{"compound": "CdZrN2", "space_group": "P3m1", "method": "ML-DFT (r2SCAN)", "largest clamped film e31f [C/m²]": 3.6}
{"compound": "monoclinic Ca6MgMn4O16Pb", "space_group": "P21", "method": "ML-r2SCAN+U and HSE06", "largest clamped film e31f [C/m²]": 0.50}
{"compound": "orthorhombic ordered Ba0.5Ca1.5Si", "space_group": "Pmc21", "method": "ML-DFT (r2SCAN)", "largest clamped film e31f [C/m²]": 0.323}
{"compound": "orthorhombic Cs2Se3Ti", "space_group": "Pmm2", "method": "ML-r2SCAN+rVV10 and r2SCAN", "largest clamped film e31f [C/m²]": 0.211}
{"compound": "rhombohedral MgP2ScSe6", "space_group": "R3", "method": "ML-r2SCAN+rVV10 and r2SCAN", "largest clamped film e31f [C/m²]": 0.085}
{"compound": "triclinic CoCu3P12Si8", "space_group": "P1", "method": "ML-DFT (r2SCAN)", "largest clamped film e31f [C/m²]": 0.218}
{"compound": "tetragonal Ba4SnTe5", "space_group": "I4", "method": "ML-r2SCAN+rVV10 and r2SCAN", "largest clamped film e31f [C/m²]": 0.196}
{"compound": "tetragonal AlGaGeP4Zn", "space_group": "I-4", "method": "ML-DFT (r2SCAN)", "largest clamped film e31f [C/m²]": 0.085}
{"compound": "triclinic AgInS5Zn3", "space_group": "P1", "method": "ML-DFT (r2SCAN)", "largest clamped film e31f [C/m²]": 0.278}
{"compound": "orthorhombic AlMg2N4Sb", "space_group": "Pmn21", "method": "ML-DFT (r2SCAN)", "largest clamped film e31f [C/m²]": 1.08}
{"compound": "K7Gd4Zn7Se3N9", "space_group": "F-43m", "method": "ML-DFT (r2SCAN)", "largest clamped film e31f [C/m²]": 0.209}
{"compound": "tetragonal ordered Cd0.5Zn0.5SiAs2", "space_group": "I-4", "method": "ML-DFT (r2SCAN)", "largest clamped film e31f [C/m²]": 0.112}
{"compound": "tetragonal LaMnO6Te", "space_group": "P42nm", "method": "ML-r2SCAN+U and HSE06", "largest clamped film e31f [C/m²]": 1.19}
{"compound": "Ba4Sr8Sn3S15", "space_group": "P3", "method": "ML-r2SCAN+rVV10 and r2SCAN", "largest clamped film e31f [C/m²]": 0.310}
{"compound": "tetragonal NbO6ScZr", "space_group": "P42nm", "method": "ML-r2SCAN+U and HSE06", "largest clamped film e31f [C/m²]": 0.198}
{"compound": "TlMg(NO2)3", "space_group": "R3", "method": "ML-DFT (r2SCAN)", "largest clamped film e31f [C/m²]": 0.140}
{"compound": "hexagonal MgS2Sb2Se2", "space_group": "P63mc", "method": "ML-r2SCAN+rVV10 and r2SCAN", "largest clamped film e31f [C/m²]": 1.01}
{"compound": "tetragonal Cd4FHf4LiN8", "space_group": "P4nc", "method": "ML-DFT (r2SCAN)", "largest clamped film e31f [C/m²]": 0.36}
{"compound": "Na4SnTe2S2", "space_group": "P-421c", "method": "ML-DFT (r2SCAN)", "largest clamped film e31f [C/m²]": 0.273}
{"compound": "tetragonal ordered TlIn1.5Ga1.5P4", "space_group": "I-42m", "method": "ML-DFT (r2SCAN)", "largest clamped film e31f [C/m²]": 0.100}
{"compound": "tetragonal FeO6SnV", "space_group": "P42nm", "method": "ML-r2SCAN+U and HSE06", "largest clamped film e31f [C/m²]": 1.01}
{"compound": "Ca4Bi2S", "space_group": "I-42d", "method": "ML-r2SCAN+rVV10 and r2SCAN", "largest clamped film e31f [C/m²]": 0.44}
{"compound": "monoclinic In21Nb8O32Rh3", "space_group": "Cm", "method": "ML-DFT (r2SCAN)", "largest clamped film e31f [C/m²]": 0.79}
{"compound": "Rb3Nb3O6(BO3)2", "space_group": "P31m", "method": "ML-DFT (r2SCAN)", "largest clamped film e31f [C/m²]": 1.91}